Surrogate-model predictions

Q: What does estimated HSE06 give for an extra, interstitial nitrogen atom beside nickel on the hafnium site in baddeleyite-type HfO2?
A: The binding energy for all-neutral constituents is 3.67 eV.